Machine-learning estimates, not calculations

| compound | space group | case | method | remark | result |
|---|---|---|---|---|---|
| polar orthorhombic HfO2 | - | N_i in charge state +3 | ML-r2SCAN | - | migration enthalpy 0.88 eV |
| bixbyite In2O3 | - | Al_In substitution paired with antimony replacing an indium atom | estimated HSE06 | - | binding energy for Al_In(0) + Sb_In(+2) → Al_In–Sb_In(+2) 0.07 eV |
| alpha-Al2O3 | R-3c | magnesium on the aluminum site paired with a fluorine atom at an interstitial site | estimated HSE06 | - | energy lowering upon pairing, Mg_Al(+1) + F_i(+1) → Mg_Al–F_i(+2) 0.54 eV |
| Ga2O3 | C2/m | Sb migration by the interstitial mechanism, β-phase, charge -1 | estimated HSE06 | - | kinetic barrier to long-range diffusion 0.75 eV |
| monoclinic ZrO2 | - | Zn on the Zr sublattice paired with a single Sc atom replacing Zr at nearest-neighbour distance | ML-predicted HSE06 | shallow levels aren't counted | ε(-1/-3) referenced to the valence band edge 1.59 eV |
| wurtzite AlN | P63mc | Mg_Al-Sn_Al complex | ML-estimated HSE06 | shallow levels aren't counted | location of ε(0/-2) above the valence band edge 4.96 eV |
| silicon | - | complex of Te at a Si site and Ti in place of one Si atom | surrogate HSE06 | - | binding energy (positive if they attract) (Te_Si(+2) + Ti_Si(0) → Te_Si–Ti_Si(+2)) 0.49 eV |
| SiC | - | Mo interstitial, q = +3, 3C | ML-HSE06 | - | long-range migration barrier 2.7 eV |
| rutile TiO2 | P42/mnm | nearest-neighbour pair of interstitial Be and the Ti interstitial | ML-HSE06 | shallow levels aren't counted | transition level above valence band (+6/+5) 2.6 eV |
| Si2N2O | Cmc21 | 1NN complex of one O atom in place of a host N atom with Cl at a site normally held by O | ML-HSE06 | shallow levels aren't counted | transition level above valence band (+2/0) 3.35 eV |
| hafnon, HfSiO4 | - | extra H atom between lattice sites as a nearest neighbour of the In_Si substitutional defect | estimated HSE06 | shallow levels aren't counted | 0/-2 thermodynamic level below the CBM 2.12 eV |
| α-quartz SiO2 | - | nearest-neighbour configuration of the K interstitial and the K interstitial | estimated HSE06 | - | neutral-state association energy 3.9 eV |
| ZnTe | - | Zn-site Hf with an adjacent Zn vacancy carrying total charge -1, zinc-blende | ML-HSE06 | - | migration barrier 1.6 eV |
| B1 MgO | - | interstitial Cr next to interstitial Na | ML-predicted HSE06 | - | binding energy when E_F lies at mid-gap -0.29 eV |
| zinc-blende GaAs | F-43m | Ba_Ga-Na_Ga complex | ML-estimated HSE06 | - | E_B (neutral) 0.9 eV |
| Hf0.5Zr0.5O2 in hafnia's polar orthorhombic form, with Hf and Zr in alternate (001) planes | - | substitutional Re on the Zr sublattice paired with a F_i interstitial | ML-predicted HSE06 | shallow levels aren't counted | transition level above valence band (-3/-4) 5.17 eV |
| rutile GeO2 | - | indium substituting for germanium beside hafnium in place of one germanium atom | ML-estimated HSE06 | - | binding energy of the 0 complex 0.1 eV |
| wurtzite GaN | - | Be on Ga's site next to interstitial N | ML-predicted HSE06 | - | complex binding energy for total charge +2 2.75 eV |
| C | Fd-3m | one Mg atom in place of a host C atom adjacent to Ti occupying one C site | ML-predicted HSE06 | - | binding energy (positive if they attract) (Mg_C(0) + Ti_C(0) → Mg_C–Ti_C(0)) 4.54 eV |
| Sc2O3 | Ia-3 | Ag migration by the interstitial mechanism, bixbyite, charge +2 | ML-predicted r2SCAN | - | hopping barrier for long-range diffusion 1.68 eV |
| BAs | F-43m | palladium migration by the interstitial mechanism, zinc-blende, charge 0 | surrogate r2SCAN | - | migration barrier 1.13 eV |
| bixbyite Y2O3 | - | F_O-Be_i complex | surrogate HSE06 | - | energy released by the reaction F_O(+1) + Be_i(+2) → F_O–Be_i(+3) -0.6 eV |
| B4 ZnO | - | F replacing an O atom paired with substitutional Mn on the Zn sublattice | ML-estimated HSE06 | - | neutral complex dissociation energy 0.13 eV |
| A-type La2O3 | - | Zn on La's site next to Zr on La's site | ML-estimated HSE06 | shallow levels aren't counted | +2/+1 thermodynamic level (from VBM) 0.72 eV |